# Machine-learning estimates for possibly hypothetical materials (not first-principles results)

ML-r²SCAN gives the (0001) surface of Zr5Sb3Se in P63/mcm a work function φ of 3.4 eV. ML-r²SCAN gives a (114)-oriented surface of Ni₇Ge₂Si in I4/mmm a work function φ of 4.9 eV.